Properties predicted by machine learning (not calculations)

## amorphous B47Ca41Al12 oxynitride with 47% N
ML-r2SCAN with HSE06's shift results
remark: a learned potential made the glass; this method failed a lab check
predicted Tauc bandgap E_g: 4.49 eV

## amorphous 85.3La2O3·10.8Sc2O3·3.9GeO2
ML-r2SCAN with HSE06's shift results
remark: a learned potential made the glass; this method failed a lab check
predicted Tauc bandgap E_g: 4.93 eV

## amorphous 84HfO2·10WO3·6SiO2
ML-r2SCAN with HSE06's shift results
remark: a learned potential made the glass; this method failed a lab check
predicted Tauc bandgap E_g: 4.34 eV

## a-Ge33Te42Se25
ML-r2SCAN with HSE06's shift results
remark: a learned potential made the glass; this method failed a lab check
predicted Tauc bandgap E_g: 0.74 eV

## amorphous 50.3SiO2·27.2CaO·17.8ZrO2·4.7B2O3
ML-r2SCAN with HSE06's shift results
remark: a learned potential made the glass; this method failed a lab check
predicted Tauc bandgap E_g: 5.85 eV

## amorphous 86.9Ta2O5·13.1WO3
ML-r2SCAN with HSE06's shift results
remark: a learned potential made the glass; this method failed a lab check
predicted Tauc bandgap E_g: 4.45 eV

## amorphous 47PbO·20.5Y2O3·32.5HfO2
ML-r2SCAN with HSE06's shift results
remark: a learned potential made the glass; this method failed a lab check
predicted Tauc bandgap E_g: 3.15 eV

## a-Zn17Te14Se57S12
ML-r2SCAN with HSE06's shift results
remark: a learned potential made the glass; this method failed a lab check
predicted Tauc bandgap E_g: 1.14 eV